ML-r2SCAN+U predicts that orthorhombic MgTi₂O₄ [Cmcm] has a predicted band gap of 1.07 eV.
ML-r2SCAN+rVV10 with HSE06 band edges predicts that P-4m2 AlInAs2(112) [zincblende (110)] on P-4m2 InGaAs2(112) [zincblende (110)] has a valence offset (film less substrate) of -0.32 eV.
ML-r2SCAN+rVV10 with HSE06 band edges gives the Al(111)/1L SnO contact (remark: this method failed a lab check) an electron barrier of 1.57 eV.
ML-r2SCAN+rVV10 predicts that Rb2AgTaTe4 [Fddd] (temperature: 300) has a mean lattice thermal conductivity with one isotope of each element at 300 K by the Boltzmann equation in r2SCAN of 0.35 W/(m K).
ML-r²SCAN predicts that tetragonal Pd₄Pt₃Ag [I4/mmm] has a bulk modulus of 199 GPa.
ML-r²SCAN predicts that orthorhombic YNi₅Si₃ [Pnma] has a plasma frequency of 2.63 eV.
ML-r2SCAN+rVV10 with HSE06 band edges gives TaC(100) [Fm3̄m] on a BiGaO₃(010) [Pcca] substrate (remark: this method failed a lab check) an electron barrier of 0.76 eV.
ML-r2SCAN+rVV10 predicts that Cu(100) [Fm3̄m] with a RuB₂(110) [Pmmn] overlayer, fit 3 (remark: this method failed a lab check) has a work of separation of 3.38 J/m².
an ML model of a dielectric-dependent hybrid+SOC gives the β-AlₓIn₁₋ₓGaO₃ (x = 0.5)–β-(AlₓGa₁₋ₓ)₂O₃ (x = 0.375) heterointerface, pseudomorphic on β-Al₀.₂₅In₀.₂₅Ga₁.₅O₃(2̄01) (remark: this method failed a lab check) a hole barrier from the first layer into the second of 0.42 eV.
ML-r2SCAN+rVV10 with HSE06 band edges gives a Ga vacancy defect (Vac(Ga)) in rhombohedral CdGaSbSe [R3m] (growth conditions most conducive to defect formation) (remark: further charges may be stable) a formation energy with Fermi level in mid gap of 2.17 eV.
ML-r2SCAN+rVV10 gives amorphous 42.4La₂O₃·27.1Ta₂O₅·30.5TiO₂ (remark: a learned potential made the glass) a formation energy of -3.52 eV/atom.
ML-PBE0 gives triclinic LiBeLaO₃ [P1̄] an electronic permittivity of 3.58.
ML-r2SCAN+rVV10 predicts that Rb₂O(0001) [R3̄m] with a ScAlN₂(010) [Pmc2₁] [wurtzite (10-10)] overlayer (remark: this method failed a lab check) has a work of separation of 0.38 J/m².
ML-r²SCAN predicts that amorphous Si₅B₄₁N₃₈H₁₆ (ρ = 1.649 g/cm³) (remark: a learned potential made the glass) has a static dielectric constant of 4.57.
ML-r2SCAN+U gives a neutral O vacancy defect (Vac(O)) in orthorhombic Na₂S·5H₂O [Cmcm] (in the oxygen-rich limit) a defect formation energy of 3.78 eV.
ML-DD-RSH-CAM gives Tb4Hf4GaS4O11 [Pc] (remark: 4f levels left out) a predicted band gap of 2.48 eV.
ML-r2SCAN+rVV10 gives a (201)-oriented monoclinic Sc₄InS₄ surface [C2/m] a work function of 3.79 eV.
ML-r2SCAN with HSE06 band edges predicts that Cu on Sc's site in SrSc2(SeO3)4 [P-1] (in the growth that favours it most) (remark: further charges may be stable) has a formation energy with Fermi level in mid gap of 0.05 eV.
ML-HSE gives cubic AgFeCr₄S₈ [F4̄3m] an electronic permittivity of 9.7.
ML-r²SCAN predicts that tetragonal Ge₂Mg₅In₃ [I4/mmm] has a predicted band gap of 0.00 eV.
ML-r²SCAN gives tetragonal Y₉Sc₁₅As₂S₂₂ [P4₂/mmc] a mean linear thermal expansion at 300 K of 12.1 ppm/K.
ML-r2SCAN with HSE06's shift predicts that amorphous 43.9Ta₂O₅·46TeO₂·10.1SiO₂ (remark: a learned potential made the glass; this method failed a lab check) has a predicted Tauc gap of 4.20 eV.
ML-r2SCAN+U predicts that triclinic Na₄Cu₃CoSe₈ [P1̄] has an energy of formation of -0.56 eV per atom.
ML-r²SCAN gives amorphous Te67Ti20Sn13 oxide (remark: a learned potential made the glass) a static dielectric constant of 21.3.
ML-r2SCAN+rVV10 gives C14H14ClN [P-1] a mean electron mass of 5.8 electron masses.
ML-r2SCAN+rVV10 gives Pm-3m TiRu(110) on P42/mnm SnO2(110) (remark: this method failed a lab check) a work of separation of 3.05 J/m².
ML-r²SCAN predicts that Th3BiSi [Cmmm] has a shear modulus of 40.2 GPa.
ML-r2SCAN with hybrid band edges predicts that a film of amorphous La₀.₆P₀.₄O₁.₁₆N₀.₅ on GaN (remark: a learned potential made the glass; this method failed a lab check) has an electron barrier of 2.17 eV.
ML-r²SCAN predicts that monoclinic Cs₂SnH₄F₁₀ [P2₁/c] (remark: without LO-TO splitting) has a top optical phonon of 2782 cm⁻¹.
ML-r²SCAN predicts that monoclinic RbLiScF₅ [C2/c] has a hole mass of 15.5 m_e.
ML-r2SCAN+rVV10 gives a (100)-oriented monoclinic K₅InSe₄ surface [P2₁/m] an ionization potential of 3.64 eV.
ML-r²SCAN predicts that Sr28La7In21Co7Pt [Pmmm] has a plasma frequency of 1.53 eV.